# ML estimates for real and hypothetical materials (not calculations)

Task: estimate the ML-r2SCAN result for TlBO3 (space group Pnma, #62).
Answer: CBM effective mass 0.39 m_0

Task: estimate the ML-r2SCAN result for Al4SnO7 (space group Pmn21, #31).
Answer: ε_elec from r2SCAN 3.03

Task: estimate the ML-r2SCANh result for Ra3Mo2O9 (space group R-3c, #167).
Answer: static dielectric constant ε_0 17.6

Q: What does ML-HSE06 give for Sr3NiO4(100) (space group C2/m, #12) (from the bulk band edges)?
A: The ionization energy is 4.18 eV.

Task: estimate the ML-r2SCAN+rVV10 result for KBa6MgBi3Te3(11-20) (space group R3, #146).
Answer: ionization energy 3.33 eV

Q: What does an ML model of a dielectric-dependent hybrid+SOC give for the KTaO3/PbHfO3 heterojunction on PrScO3(001) (remark: this method failed a lab check)?
A: The valence band offset (KTaO3 relative to PbHfO3) is -0.85 eV.

Q: What does ML-r2SCAN give for a-ZrO2 with a crystalline Mo3AlN4 metal gate (remark: a learned potential made the glass)?
A: The W_sep (unrelaxed) is 2.53 J/m^2.

Q: What does ML-DD-RSH-CAM give for N on S's site in Ag2In2SeS3 (space group C2) (remark: further charges may be stable)?
A: The (0/-1) CTL above the VBM is 0.86 eV.

Task: estimate the ML model of a dielectric-dependent hybrid+SOC result for the PbSnO3/LaScO3 heterojunction on PrScO3(001) (remark: this method failed a lab check).
Answer: conduction band offset (LaScO3 relative to PbSnO3) 2.56 eV

Q: What does ML-HSE06 give for a Br substitutional on O in Ba4PtTi2O10 (space group Cmce, #64) (remark: further charges may be stable)?
A: The (+1/0) CTL above the VBM is 2.49 eV.

Q: What does ML-r2SCAN give for Mn6AlGe(210) (space group P4/mmm, #123)?
A: The surface energy per unit area is 1.73 J/m^2.

Q: What does ML-r2SCAN+rVV10 give for KF(100) (Fm-3m) with a Ta2B(101) (I4/mcm) overlayer (remark: this method failed a lab check)?
A: The work of separation is 0.81 J/m^2.

Task: estimate the ML-r2SCAN result for SiYTiOxNy glass (Si:Y:Ti = 55:38:7, O:N = 72:28) (remark: a learned potential made the glass).
Answer: ΔE_form -2.71 eV atom⁻¹

Task: estimate the ML-r2SCAN+D3 result for Si0.52Sb0.13Te0.21S0.14 glass (remark: a learned potential made the glass).
Answer: predicted gap without tail states 1.37 eV

Q: What does ML-r2SCAN give for Cu and Ge on each other's sites in ScCu6Ge4 (space group R-3m) (charge: 0)?
A: The formation energy of a close antisite pair is 0.73 eV.

Q: What does ML-PBEsol give for La3CoC4 (space group C2/m, #12)?
A: The bulk modulus K is 101 GPa.

Q: What does ML-r2SCAN give for PtP2O6F2(0001) (space group P-3m1, #164)?
A: The ionization energy is 7.82 eV.

Q: What does ML-r2SCAN+rVV10 give for the neutral Cd vacancy in ordered Cd0.2Zn0.8S (space group I-4m2, #119) (Cd-rich growth conditions)?
A: The E_form is 4.00 eV.

Task: estimate the ML-HSE06 on a learned potential's paths result for V_Cu migration in Cu2MnSnS4 (space group I-42m, #121) (ion charge: 1, path: the easiest).
Answer: migration barrier 1.00 eV

Q: What does ML-r2SCAN+rVV10 give for TlCaI3 (space group Cmcm, #63)?
A: The CBM effective mass is 0.65 m_0.

Q: What does ML-HSE06+SOC give for the Al0.125Ga0.875N/In0.3125Al0.6875N heterojunction on In0.125Ga0.875N(0001) (remark: this method failed a lab check)?
A: The conduction band offset (In0.3125Al0.6875N relative to Al0.125Ga0.875N) is -0.24 eV.

Q: What does ML-r2SCAN+rVV10 give for I-42m Cu2WS4(001) on Fd-3m LaRh2(100) (remark: this method failed a lab check)?
A: The work of separation is 1.79 J/m^2.

Q: What does ML-r2SCAN give for Hf4FeNiP2(001) (space group Pm, #6)?
A: The work function Φ is 3.38 eV.

Task: estimate the ML-r2SCAN with HSE06 band edges result for Th on Ta's site in Ta2Pd3Se8 (space group Pbam) (in the growth that favours it most) (remark: further charges may be stable).
Answer: formation energy (E_F = E_g/2) 1.89 eV